| formula | symmetry | system | method | remark | result |
|---|---|---|---|---|---|
| Pt8NiMo2 | C2/m | - | ML-DFT-r2SCAN | - | plasma frequency 3.05 eV |
| Bi3Nb/amorphous Al2O3 | - | - | ML-DFT-r2SCAN | a learned potential made the glass; this method failed a lab check | effective work function 4.39 eV |
| Pt2IrV3O12 | Immm | - | ML-r2SCAN+rVV10 | - | estimated band gap 0.00 eV |
| Re3B on InP(001) | - | - | ML-r2SCAN with HSE06 band edges | this method failed a lab check | electron barrier 0.38 eV |
| Mo(110) on MgWO4(010) (wolframite structure) | - | - | ML-r2SCAN+rVV10 with HSE06 band edges | - | electron barrier 0.50 eV |
| interface between RuB2 and β-Ga2O3(100) | - | - | ML-r2SCAN with HSE06 band edges | this method failed a lab check | electron barrier 0.28 eV |
| tetragonal CuGaS2(101) on tetragonal SrTiN2(001) | - | - | ML-r2SCAN+rVV10 | this method failed a lab check | work of separation 0.77 J/m² |
| NdCu2Zn9 | I41/amd | (100) surface | ML-RPBE | - | adsorption energy of H2O by RPBE -0.46 eV |
| glassy Ga0.83Ge0.17O1.585 | - | - | ML-r2SCAN+rVV10 | a learned potential made the glass | formation energy -1.95 eV/atom |
| SnIr2La3 | P4/mmm | - | ML-DFT-r2SCAN | - | shear modulus 22.0 GPa |
| B3FeSb4O16 | Pm | - | ML-r2SCAN+U | - | hole mass 3.22 m_e |
| LuHCl bilayer | - | - | ML-r2SCAN+rVV10 | this method failed a lab check | work of separation 0.236 J/m² |
| AgMnScCl6 | P-31c | - | ML-r2SCAN+U | - | hole mass 2.50 m_e |
| Ag2CdSiSe2S2 | C2 | Ni on Cd's site | ML-r2SCAN with HSE06 band edges | further charges may be stable | transition level above valence band (0/-1) 1.25 eV |
| glassy Si0.66Sc0.19Nb0.15OxNy (N/(N+O) = 0.25) | - | - | ML-DFT-HSE06 | a learned potential made the glass | estimated gap with tail states 3.56 eV |
| interface between Zr3Si2 and Ge(110) | - | - | ML-r2SCAN with HSE06 band edges | this method failed a lab check | electron barrier 0.51 eV |
| RhPd3Sn10Sr2 | Pnnm | - | ML-DFT-r2SCAN | - | bulk modulus 69 GPa |
| BiMgBa2As | Cmc2_1 | - | ML-r2SCAN and r2SCAN+rVV10 | - | static dielectric constant 16.2 |
| LaSn3 on AlAs(001) | - | - | ML-DFT-r2SCAN | - | interface energy 0.14 J/m² |
| InBa2TlO6 | C2/m | - | ML-DFT-HSE06 | - | estimated band gap 1.41 eV |
| Cr(100)–1L-InSe interface | - | - | ML-r2SCAN+rVV10 | - | unrelaxed work of separation 5.02 J/m² |
| Ba2PO3N | Pnma | - | ML-DFT-HSE06 | - | electronic permittivity 3.47 |
| hexagonal Mg(10-10) deposited on cubic CaO(100) | - | - | ML-r2SCAN+rVV10 with HSE06 band edges | this method failed a lab check | electron barrier 1.40 eV |
| Ga2Au4Sc3 | C2/m | one gold and one gallium atom with their lattice sites swapped, charge: 0 | ML-DFT-r2SCAN | - | energy to exchange two nearby atoms 0.37 eV |